Rough figures, taken from calculations and perturbed at random.

Evaluating the energy of partitioning from GaN into Al0.25Ga0.75N for P substituting for N at the Al0.25Ga0.75N/GaN(0001) heterointerface (2.85×10¹⁴ atoms/cm²) with approximate HSE06 gives about 0.29 eV.
Checked the approximate HSE06 site energy inside Si0.5Ge0.5 with respect to that inside Si for N in place of Ge or Si at the interface of Si0.5Ge0.5 on Si(110) (1.19×10¹⁴ per cm²) (remark: another sort of site lies lower; the alloy is an ordered stand-in) and got 0.0 eV.
Approximate HSE06 transfer energy from bulk Si to bulk Ge for Se substituting for Ge or Si at the Ge/Si(111) heterointerface (1.95×10¹⁴ atoms/cm²): 0.14 eV.
Note that the approximate r2SCAN energy of partitioning from GaAs into Al0.25Ga0.75As for Se in place of As at the interface of Al0.25Ga0.75As on GaAs(001) (1.56×10¹⁴ per cm²) is about 0.0 eV.
What does approximate r2SCAN give for the transfer energy from bulk Si to bulk Ge of Bi in place of Ge or Si at the interface of Ge on Si(110) (1.59×10¹⁴ per cm²)? -0.09 eV.
This section concerns interstitial F at the AlN/GaN(0001) interface (2.85×10¹⁴ atoms/cm²), whose energy of partitioning from GaN into AlN in approximate HSE06 is -0.8 eV.
Method: approximate HSE06; property: energy of partitioning from GaN into In0.25Ga0.75N; structure: S substituting for N at the In0.25Ga0.75N/GaN(0001) heterointerface (2.85×10¹⁴ atoms/cm²); value: about -0.38 eV.
When Bi in place of Ge or Si at the interface of Si0.5Ge0.5 on Si(001) (1.69×10¹⁴ per cm²) (remark: the alloy is an ordered stand-in) is treated with approximate r2SCAN, the site energy inside Si0.5Ge0.5 with respect to that inside Si is 0.06 eV.
In this work, the transfer energy from bulk Si to bulk Ge for interstitial oxygen at the interface of germanium grown on (110)-oriented silicon (1.59×10¹⁴ atoms/cm²) at the approximate r2SCAN level is 1.56 eV.
Applied to N substituting for As at the In0.25Ga0.75As/GaAs(001) heterointerface (1.56×10¹⁴ atoms/cm²), approximate r2SCAN gives the energy of partitioning from GaAs into In0.25Ga0.75As as -0.05 eV.
The predicted energy of partitioning from GaAs into Al0.5Ga0.5As for interstitial Cu at the Al0.5Ga0.5As/GaAs(001) interface (1.56×10¹⁴ atoms/cm²), using approximate r2SCAN, is -0.4 eV.
